Values estimated by a neural network for real and hypothetical materials (not simulated directly):

With ML-r²SCAN, we obtain for Zr$_2$ScIn in I4$_1$/amd a total density of states (TDOS) at E$_F$ of 1.0 per eV per atom.